Machine-learning estimates, not calculations

When a cubic BeS (110)/cubic Li2Se (110) stack is calculated with surrogate r2SCAN+rVV10, the ideal work of separation is 0.4 J m-2.
We ran surrogate r2SCAN+rVV10 on a cubic Ta3Al2C (110)/hexagonal Pd2Ge (10-10) stack and found that its ideal work of separation is 4.2 J m-2.
When a cubic LiBr (100)/cubic PtP2 (100) stack is calculated with surrogate r2SCAN+rVV10, the ideal work of separation is 0.5 J m-2.
When a hexagonal TaGe2 (0001)/cubic Pd (111) stack is calculated with surrogate r2SCAN+rVV10, the ideal work of separation is 4.1 J m-2.
We ran surrogate r2SCAN+rVV10 on I4/mmm ZrH2(112) on P4/mmm TaRu(101) and found that its ideal work of separation is 2.8 J m-2.
We ran surrogate r2SCAN+rVV10 on Hf-terminated SrHfO3 (101) (orthorhombic perovskite structure) with a Ba (110) overlayer (remark: this method failed a lab check: a work of adhesion's change between two substrates) and found that its ideal work of separation is 1.4 J m-2.
We ran surrogate r2SCAN+rVV10 on a cubic HoRh (110)/cubic ErSb (100) stack and found that its ideal work of separation is 1.8 J m-2.
We ran surrogate r2SCAN+rVV10 on an orthorhombic BaZnOS (110)/tetragonal BaHBr (001) stack and found that its ideal work of separation is 0.7 J m-2.
We ran surrogate r2SCAN+rVV10 on Pnma PtSi(101) on Ibam Ba2ZnBi2(011) (remark: this method failed a lab check: work of separation) and found that its ideal work of separation is 1.8 J m-2.
When a hexagonal WB2 (0001)/hexagonal CdS (10-10) stack is calculated with surrogate r2SCAN+rVV10 (remark: this method failed a lab check: work of separation), the ideal work of separation is 2.5 J m-2.
We ran surrogate r2SCAN+rVV10 on a cubic TiW (111) [bcc (111)]/hexagonal Nd (0001) stack and found that its ideal work of separation is 3.3 J m-2.
We ran surrogate r2SCAN+rVV10 on an orthorhombic TiB (001)/tetragonal NbAs (001) stack and found that its ideal work of separation is 4.2 J m-2.
We ran surrogate r2SCAN+rVV10 on a tetragonal CrO2 (100)/cubic TmTl (110) stack and found that its ideal work of separation is 3.6 J m-2.
When a cubic Ir (110)/cubic CaF2 (111) stack is calculated with surrogate r2SCAN+rVV10 (remark: this method failed a lab check: work of separation), the ideal work of separation is 0.6 J m-2.
When a cubic TmAu (110)/cubic PrH2 (111) stack is calculated with surrogate r2SCAN+rVV10, the ideal work of separation is 1.5 J m-2.
When a cubic ScRh3 (110)/cubic RuGe (110) stack is calculated with surrogate r2SCAN+rVV10 (remark: this method failed a lab check: work of separation), the ideal work of separation is 4.1 J m-2.